{"compound": "tetragonal Ba2Au4ZnGa3", "space_group": "P-4m2", "method": "ML-r2SCAN meta-GGA", "rigidity modulus [GPa]": 15.8}
{"compound": "orthorhombic Si15H8Y2OS", "space_group": "Pnma", "method": "ML-r2SCAN+rVV10", "effective mass of electrons [mₑ]": 0.63}
{"compound": "a-SiO2/(Nb,Tc)O_x/a-HfO2 (Nb:Tc = 75:25 in the interlayer)", "method": "ML-r2SCAN meta-GGA", "remark": "a learned potential made the glass; this method failed a lab check; the HfO2 is largely crystalline", "threshold-voltage change (ΔV_TH) [V]": -0.294}
{"compound": "tetragonal SrZn4Ge3", "space_group": "P4/mmm", "method": "ML-r2SCAN meta-GGA", "plasma energy [eV]": 3.65}
{"compound": "interface of GaAs0.5625P0.4375 with aluminum phosphide, coherently strained to (001)-oriented GaAs", "method": "ML-HSE06+SOC", "remark": "this method failed a lab check", "valence-band edge of the first layer above that of the second layer [eV]": 0.79}
{"compound": "phosphorus-tellurium-sulfur glass (66 at.% P, 20 at.% Te and 14 at.% S)", "method": "ML-r2SCAN with HSE06's shift", "remark": "a learned potential made the glass; this method failed a lab check", "estimated Tauc bandgap E_g [eV]": 0.94}
{"compound": "Ca3NSb", "space_group": "Pm-3m", "system": "(210) surface", "method": "ML-r2SCAN meta-GGA", "surface energy γ [J/m²]": 1.06}
{"compound": "cubic Ta", "space_group": "Im-3m", "system": "isolated Nb solute atom", "method": "ML-r2SCAN meta-GGA", "enthalpy of solution from the pure element [eV]": 0.06}
{"compound": "orthorhombic ZnSiSb2As9", "space_group": "Fmm2", "method": "ML-r2SCAN+rVV10", "rigidity modulus [GPa]": 20.7}
{"compound": "Al21.5W11.6O66.9 glass", "method": "ML-r2SCAN with HSE06's shift", "remark": "a learned potential made the glass; this method failed a lab check", "estimated Tauc bandgap E_g [eV]": 4.32}
{"compound": "monoclinic CsGa3Th3Te3", "space_group": "C2/m", "system": "(0 0 1) facet", "method": "ML-RPBE", "work function Φ [eV]": 1.37}
{"compound": "monoclinic LuS3", "space_group": "P2_1/m", "system": "(1 1 0) facet, from the bulk band edges", "method": "ML-r2SCAN+rVV10", "ionization potential (IP) [eV]": 5.79}
{"compound": "interface of In0.5Ga0.5As with GaAs0.625P0.125Sb0.25, coherently strained to (001)-oriented ZnSe", "method": "ML-HSE06+SOC", "remark": "this method failed a lab check", "conduction-band edge of the second layer above that of the first layer [eV]": 0.47}
{"compound": "alpha-W", "system": "isolated Ga solute atom", "method": "ML-r2SCAN meta-GGA", "enthalpy of solution from the pure element [eV]": 0.75}
{"compound": "K2ZnSnSeS3", "space_group": "R3", "method": "ML-HSE06 hybrid DFT", "estimated electronic band gap [eV]": 3.10}
{"compound": "cobalt(110) (Fm-3m) on top of bismuth diselenide (100) (C2/m)", "method": "ML-r2SCAN+rVV10", "remark": "this method failed a lab check", "W_sep [J/m²]": 2.58}
{"compound": "tetragonal LiHg2GaS4", "space_group": "I-42m", "system": "Er_Hg", "method": "ML-HSE06 hybrid DFT", "remark": "further charges may be stable; 4f levels left out", "transition level ε(0/+) measured from the VBM [eV]": 1.90}
{"compound": "tetragonal BaZn2Ga6", "space_group": "P4/mmm", "method": "ML-r2SCAN meta-GGA", "rigidity modulus [GPa]": 20.5}
{"compound": "tetragonal Y2TiPt9", "space_group": "P4/mmm", "method": "ML-r2SCAN meta-GGA", "bulk modulus K [GPa]": 206}
{"compound": "hexagonal Gd3MnGaS7", "space_group": "P6_3", "method": "ML-r2SCAN meta-GGA", "hole effective mass [mₑ]": 2.34}
{"compound": "zirconium germanate (112) (I4_1/a) on top of sodium yttrium sulfide (10-14) (R-3m)", "method": "ML-r2SCAN+rVV10", "remark": "this method failed a lab check", "W_sep [J/m²]": 1.15}
{"compound": "hexagonal AlTh4N3", "space_group": "P6_3/mmc", "system": "V_N migration, path: the easiest", "method": "ML-r2SCAN on a learned potential's paths", "migration barrier [eV]": 2.37}
{"compound": "monoclinic BaRa8GeTe10", "space_group": "C2/c", "method": "ML-HSE06 hybrid DFT", "high-frequency dielectric constant": 5.65}
{"compound": "rhombohedral LiSc2AgTe2S2", "space_group": "R-3m", "method": "ML-r2SCAN meta-GGA", "remark": "without LO-TO splitting", "highest Γ-point phonon frequency [cm⁻¹]": 345}